Within ML-r2SCAN with HSE06 band edges, Ge on P's site in SrP2 (P21/c) (remark: further charges may be stable) is found to have an ε(+/0) − Ev of 0.21 eV.

Within ML-HSE06, O vacancy in MgGa2O4 (Pnma) (remark: further charges may be stable) is found to have an ε(+/0) − Ev of 3.60 eV.

Within ML-DD-RSH-CAM, Zr_{Y} in K3O8P2Y (P2_1) (remark: further charges may be stable) is found to have an ε(+/0) − Ev of 7.15 eV.

La on O's site in CaMg4CdGeO8 (Ima2) was studied in ML-r2SCAN with HSE06 band edges (remark: further charges may be stable), where its ε(+/0) − Ev equals 3.12 eV.

Within ML-HSE06, I_{Se} in AsSeSi (C2/m) (remark: further charges may be stable) is found to have an ε(+/0) − Ev of 1.08 eV.

Zr on Sc's site in CaSc2O4 (P-6) was studied in ML-DD-RSH-CAM (remark: further charges may be stable), where its ε(+/0) − Ev equals 5.64 eV.

Within ML-PBE0, a vanadium substitutional on titanium in titanium dioxide (P3_121) (remark: further charges may be stable) is found to have an ε(+/0) − Ev of 3.09 eV.

Cr on Bi's site in Bi2O2(SO4) (C2/c) was studied in ML-r2SCAN with HSE06 band edges (remark: further charges may be stable), where its ε(+/0) − Ev equals 1.27 eV.

Within ML-HSE06, Sr_{Ag} in AgCu2PSe4 (I-42m) (remark: further charges may be stable) is found to have an ε(+/0) − Ev of 1.24 eV.

Within ML-DD-RSH-CAM, S vacancy in ZnInGaTe3S (P1) (remark: further charges may be stable) is found to have an ε(+/0) − Ev of 0.53 eV.

As on O's site in Ba2SrWO6 (C2/m) was studied in ML-r2SCAN with HSE06 band edges (remark: further charges may be stable), where its ε(+/0) − Ev equals 2.80 eV.

Er_{Cd} in Cd2HgSe3 (Cc) was studied in ML-HSE06 (remark: further charges may be stable; 4f levels left out), where its ε(+/0) − Ev equals 0.93 eV.